Values estimated by a neural network for known or invented materials (not calculations).

At the ML-r2SCAN level, Au2Ba8Rh3 (space group #12) shows a room-temperature resistivity of 80 μΩ-cm.

According to ML-r2SCAN, Co4Fe3 (space group #8) has a room-temperature resistivity of 3.3 μΩ-cm.

At the ML-r2SCAN level, AlNiRh2 (space group #225) shows a room-temperature resistivity of 9 μΩ-cm.

At the ML-PBEsol with spin–orbit coupling level, NaO2PZr2 (space group #166) shows a room-temperature resistivity of 54 μΩ-cm.

At the ML-r2SCAN level, Ga4SeY3 (space group #166) shows a room-temperature resistivity of 44 μΩ-cm.

According to ML-PBEsol with spin–orbit coupling, Mo3NbTi2 (space group #119) has a room-temperature resistivity of 26 μΩ-cm.

At the ML-r2SCAN level, Ga4Mg7N3Ni5Zn4 (space group #189) shows a room-temperature resistivity of 21 μΩ-cm.

At the ML-r2SCAN level, Ga2MgPd (space group #123) shows a room-temperature resistivity of 12 μΩ-cm.

According to ML-r2SCAN, Ag3Al2Ga8 (space group #12) has a room-temperature resistivity of 23 μΩ-cm.

According to ML-PBEsol with spin–orbit coupling, Au3LaPtSb4Sr3 (space group #65) has a room-temperature resistivity of 59 μΩ-cm.

At the ML-PBEsol with spin–orbit coupling level, YMnSi (space group I41md) shows a room-temperature resistivity of 140 μΩ-cm.

At the ML-PBEsol level, AlFe2Hf (space group #107) shows a room-temperature resistivity of 67 μΩ-cm.

According to ML-PBEsol, NaSn2Te3 (space group #62) has a room-temperature resistivity of 107 μΩ-cm.

According to ML-PBEsol with spin–orbit coupling, PtTa2 (space group #225) has a room-temperature resistivity of 38 μΩ-cm.

At the ML-r2SCAN level, Rh7Zn3 (space group #12) shows a room-temperature resistivity of 39 μΩ-cm.

At the ML-PBEsol level, Co4In9Zr11 (space group #65) shows a room-temperature resistivity of 80 μΩ-cm.

According to ML-PBEsol, GeHf3N (space group #63) has a room-temperature resistivity of 33 μΩ-cm.

At the ML-r2SCAN level, Lu3Te2 (space group #155) shows a room-temperature resistivity of 85 μΩ-cm.

According to ML-r2SCAN, Sr3Mg8Al4Cu9Ni2 (space group Cmcm) has a room-temperature resistivity of 21 μΩ-cm.

At the ML-PBEsol with spin–orbit coupling level, PtBi (space group P63/mmc) shows a room-temperature resistivity of 15 μΩ-cm.

According to ML-r2SCAN, Ga2N3Ti5 (space group #166) has a room-temperature resistivity of 43 μΩ-cm.

According to ML-PBEsol with spin–orbit coupling, C7CsTe (space group #148) has a room-temperature resistivity of 12 μΩ-cm.

According to ML-r2SCAN, Al7Cu25 (space group #225) has a room-temperature resistivity of 6 μΩ-cm.

At the ML-PBEsol level, Mn2Si (space group #189) shows a room-temperature resistivity of 49 μΩ-cm.